Predictions of a model fitted to DFT for possibly hypothetical materials (not first-principles results)

[ML-r²SCAN+rVV10] C12H10CrO6 [P21]: magnetic polarization J = 0.02 T
[ML-r²SCAN+U] Ca7Mn5Tl4S16 [P1]: magnetic polarization J = 0.01 T
[ML-r²SCAN+U] Ni3ZrO5 [P-1]: magnetic polarization J = 0.00 T
[ML-r²SCAN] V2Cr2Co2OsPt6 [R-3m]: magnetic polarization J = 0.00 T